README: all listed values are machine-learned estimates of what the stated method would give and should not be cited as calculations or measurements. Some random noise has been added.

Note that the ML-HSE06 binding energy (energy released when two neutral defects form a neutral pair) for bulk hexagonal BN with the V_N defect sitting right next to the Au-on-B substitution is about 8.3 eV.
Next is an interstitial Nb atom at the interface of Sc3Si5 on Ge(001) (remark: an idealized interface), where ML-r2SCAN puts the interfacial dopant segregation energy at -1.7 eV.
For the Si-on-Zn substitution paired with the C-on-O substitution at nearest-neighbour distance in wurtzite ZnO, we find the ML-HSE06 pair stabilization energy (energy saved by combining two neutral defects into a neutral complex) to be 2.4 eV.
Density functional theory with ML-HSE06 puts the binding energy (separated minus paired, all defects neutral) for a single As atom replacing Ce paired with the Nb_i defect at nearest-neighbour distance in CeO2 (Fm-3m) at 2.7 eV.
The value we adopt for the ML-HSE06 defect-pair binding energy (all species neutral, positive for attraction) of As on the Si sublattice immediately neighbouring W substituting for Si in HfSiO4 (I41/amd) is about 4.2 eV.
The ML-r2SCAN result for the interface segregation energy of one C atom in an interstitial position placed at the Au3Cu-on-Si(001) interface (remark: an idealized interface) is about -1.26 eV.
For the interfacial work of separation of rock salt-type TaC(001) covered first with S at 1/3 monolayer coverage and then with Au(001) (remark: this method has passed no lab check, and failed one on pairs that react), ML-r2SCAN+rVV10 yields about 1.3 J/m².
Note that the ML-r2SCAN+rVV10 relaxed work of separation for Ru(0001) on andalusite-type Al2SiO5(001) with 11.4 atoms of H per square nanometre trapped beneath the film (remark: this method failed a lab check: a work of adhesion's change between two substrates) is about 0.9 J/m².
The short answer is that the ML-r2SCAN+rVV10 separation energy per unit area (after relaxation, impurity kept on the side that minimizes the energy) for the interface between Ir(001) and rutile-type IrO2(101) containing a sheet density of 1.3e15 S atoms per cm² (remark: this method has passed no lab check, and failed one on pairs that react) is about 0.9 J/m2.
With ML-HSE06, the incremental binding energy (separate cluster and interstitial minus the combined complex, all neutral) for interstitial Fe held at a vacancy with four As on neighbouring lattice sites in Ge (Fd-3m) is about 2.88 eV.
This section concerns Te on the Si sublattice at the amorphous Nb0.9Ti0.1O2.45/SiGe(001) interface (remark: an idealized interface; a learned potential made the glass), whose segregation energy in ML-r2SCAN is -2.3 eV.
The ML-HSE06 prediction for the binding energy (drop in energy from two distant neutral defects to one neutral pair) of a vacancy left by a missing O atom as a nearest neighbour of W at an interstitial site in bixbyite Y2O3 is 1.5 eV.
Checked the ML-HSE06 binding energy for wurtzite BeO with an interstitial Zn atom sitting right next to the S interstitial (remark: all defects neutral) and got 4.18 eV.
Note that the ML-HSE06 binding energy (separated minus paired, all defects neutral) for the S_i defect as a nearest neighbour of one Ta atom in an interstitial position in Cu2O is 3.2 eV.
Estimated work of separation (relaxed, with the impurity staying on whichever surface gives the lower energy) for Ga(010) in contact with polar orthorhombic hafnia-type ZrO2(110) across an interface containing 8.1e14 atoms/cm² of O (remark: not checked against measurements) (ML-r2SCAN): about 1.8 J/m2.
Question: For YGe on SiGe(001) with the C interstitial at the interface (remark: an idealized interface), what is the interface segregation energy (lowest-energy interface site minus semiconductor bulk site) in ML-r2SCAN? Answer: about -2.0 eV.
The relaxed work of separation (cost per unit area of detaching the film, with the impurity on the more favourable face) that ML-r2SCAN assigns to Au(111) deposited over O at a coverage of 0.83 ML on baddeleyite-type HfO2(-111) (remark: not checked against measurements) is 0.7 J/m2.
